Estimates, from a fitted model

The ML-estimated static dielectric constant associated with Ca2Mn3Te8 is 16.1.